ML estimates for materials that may not exist (not simulated directly)

ML-r²SCAN gives the (120) surface of Y2Sc5Zr in Pbam a work function Φ of 3.3 eV.